Estimated by a model fitted to DFT

Within estimated hybrid DFT (HSE06), Fe at the Ti position next to Te at the O position in anatase titanium dioxide (I41/amd) (remark: shallow levels aren't counted) is found to have an ε(-/2-) − Ev of 3.32 eV.

Within ML-estimated hybrid DFT (HSE06), In at the C position next to O at the C position in 3C-silicon carbide (remark: shallow levels aren't counted) is found to have an ε(0/-) − Ev of 2.18 eV.

Mg at the B position next to a Co interstitial defect in h-boron nitride was studied in ML-predicted hybrid DFT (HSE06) (remark: shallow levels aren't counted), where its ε(2+/+) − Ev equals 0.38 eV.

C at the Se position next to a F interstitial defect in 2H-tungsten diselenide was studied in ML-hybrid DFT (HSE06) (remark: shallow levels aren't counted), where its ε(-/2-) − Ev equals 1.11 eV.

Within estimated hybrid DFT (HSE06), Ta at the Ga position next to Zn at the In position in CuAu-type InGaAs2 (ordered alloy phase) (remark: shallow levels aren't counted) is found to have an ε(+/0) − Ev of 0.62 eV.

Hf at the Al position next to Mo at the Al position in AlN (aluminum nitride) was studied in ML-predicted hybrid DFT (HSE06) (remark: shallow levels aren't counted), where its ε(0/-) − Ev equals 4.77 eV.

Sr at the Ga position next to Te at the O position in InGaZnO4 (IGZO) (P2/m) (ordered alloy phase) was studied in estimated hybrid DFT (HSE06) (remark: shallow levels aren't counted), where its ε(+/-) − Ev equals 1.74 eV.

Within ML-estimated hybrid DFT (HSE06), Cu at the Hf position next to a Ni interstitial defect in monoclinic hafnia (P21/c) (remark: shallow levels aren't counted) is found to have an ε(0/-) − Ev of 2.37 eV.

Within surrogate hybrid DFT (HSE06), a Cl interstitial defect next to a Li interstitial defect in sapphire (aluminum oxide) (remark: shallow levels aren't counted) is found to have an ε(0/2-) − Ev of 7.87 eV.

Within estimated hybrid DFT (HSE06), In on Zr's site next to Sn on Zr's site in monoclinic ZrO2 (P21/c) (remark: shallow levels aren't counted) is found to have an ε(+/0) − Ev of 0.45 eV.

Within ML-predicted hybrid DFT (HSE06), Li at the Ga position next to a vacancy on the Ga sublattice in GaN (gallium nitride) (remark: shallow levels aren't counted) is found to have an ε(-/2-) − Ev of 1.89 eV.

Mo at the In position next to Ti at the In position in bixbyite indium(III) oxide was studied in ML-hybrid DFT (HSE06) (remark: shallow levels aren't counted), where its ε(3+/2+) − Ev equals 2.07 eV.

Within ML-hybrid DFT (HSE06), a vacancy on the Si sublattice next to a Be interstitial defect in α-quartz silica (P3221) (remark: shallow levels aren't counted) is found to have an ε(-/2-) − Ev of 5.2 eV.

Within ML-hybrid DFT (HSE06), Cl at a substitutional site next to a vanadium interstitial defect in Ge (germanium) (remark: shallow levels aren't counted) is found to have an ε(2+/+) − Ev of 0.14 eV.

Within ML-hybrid DFT (HSE06), F on O's site next to La on Zr's site in ZrSiO4 (I41/amd) (remark: shallow levels aren't counted) is found to have an ε(0/2-) − Ev of 5.71 eV.

Within surrogate hybrid DFT (HSE06), C at the O position next to Si at the Cu position in cuprite (copper(I) oxide) (remark: shallow levels aren't counted) is found to have an ε(+/0) − Ev of 0.26 eV.